## GaInTe2 (R3m), (11-20) surface
ML-r²SCAN results
surface energy σ: 0.45 J m⁻²

## Zr₁₉.₆Si₈.₆La₆.₂O₆₅.₆ glass
ML-r2SCAN+rVV10 results
remark: a learned potential made the glass
formation energy: -3.52 eV/atom

## film of Hf(101̄1) on CaGa₂As₂(101̄4)
ML-r2SCAN+rVV10 with HSE06 band edges results
remark: this method failed a lab check
electron injection barrier: 0.62 eV

## amorphous Bi54Sn34Hf12 oxide
ML-r2SCAN+rVV10 results
remark: a learned potential made the glass
Young's modulus E: 72 GPa

## CaF₂(110)/GdScO₃(001)
ML-r2SCAN+rVV10 with HSE06 band edges results
remark: 4f levels left out
valence band offset ΔEv (positive if lower in GdScO₃): -3.75 eV

## La2Mo2O9 (P-1), La migration by the vacancy mechanism, charge: 3, path: the easiest
ML-HSE06 on a learned potential's paths results
diffusion barrier: 2.28 eV

## Si0.4375Ge0.5625/Si0.875Ge0.125 on Si0.34375Ge0.65625(001)
ML-HSE06 with spin–orbit coupling results
remark: this method failed a lab check
valence band offset ΔEv (positive if lower in Si₀.₈₇₅Ge₀.₁₂₅): 0.22 eV

## barium tantalum arsenide Ba₂TaAs₃ (I4̄)
ML-HSE06 with spin–orbit coupling results
electron band mass: 0.59 m0

## niobium cobalt germanide Nb₉Co₄Ge (I4/mcm)
ML-r2SCAN, quasi-harmonic to first order results
mean linear thermal expansion coefficient at 300 K from r2SCAN: 7.4 ppm/°C

## Y4RuZn3 (Pmmm)
ML-r²SCAN results
free-carrier plasma frequency: 3.83 eV

## thallium strontium uranium oxide Tl₄SrU₃O₁₂ (Im3̄m), (110) slab
ML-r²SCAN results
ionization potential (IP): 5.48 eV

## GaAs₁₋ₓPₓ (x = 0.3125)–InAs₁₋ₓSbₓ (x = 0.1875) heterointerface, coherently strained to (001)-oriented Ge
ML-HSE06 with spin–orbit coupling results
remark: this method failed a lab check
conduction band offset ΔEc (positive if lower in GaAs₀.₆₈₇₅P₀.₃₁₂₅): -0.67 eV

## GaNiSn₂Pt₂ intermetallic (R3), (21̄1̄3) slab
ML-r²SCAN results
surface energy σ: 1.05 J m⁻²

## Ti₄SiN₃ (P3̄m1)
ML-r²SCAN results
compression modulus: 232 GPa

## potassium praseodymium cadmium selenide KPrCdSe₃ (Cmcm), neutral Se vacancy, Se-rich chemical potentials
ML-r2SCAN+rVV10 results
ΔEf: 2.70 eV

## Fe(110) coating on scheelite-type BaWO₄(001)
ML-r2SCAN+rVV10 with HSE06 band edges results
electron injection barrier: 1.76 eV

## zirconium nickel boride Zr₂Ni₂₁B₆ (Fm3̄m)
ML-r²SCAN results
electron-phonon resistivity at 300 K: 26.0 μΩ cm

## V₂La₆Cu intermetallic (Fmmm)
ML-r²SCAN results
free-carrier plasma frequency: 2.40 eV

## ordered Mg₀.₅Cd₀.₅Te₀.₂₅Se₀.₇₅(021) (Cm)
ML-r2SCAN+rVV10 results
ionization potential (IP): 6.02 eV

## P-31m PbSb2O6(11-20) on P63/mmc WSe2(0001), fit 2
ML-r2SCAN+rVV10 with HSE06 band edges results
valence band offset ΔEv (positive if lower in WSe₂): -2.13 eV

## La₂N₃H₃ (C2/m)
ML-r²SCAN results
remark: without LO-TO splitting
highest Γ-point phonon frequency: 3521 cm-1

## hafnium selenide Hf₃Se (Cmcm)
ML-r2SCAN+rVV10 results
compression modulus: 129 GPa

## germanium-arsenic-antimony-tellurium-selenium glass (6 at.% Ge, 32 at.% As, 8 at.% Sb, 13 at.% Te and 41 at.% Se)
ML-HSE results
remark: a learned potential made the glass
estimated Eg excluding tail states: 1.88 eV

## NiAl(110) coating on rutile-type OsO₂(101)
ML-r2SCAN+rVV10 results
remark: this method failed a lab check
work of separation (WoS): 2.56 J m⁻²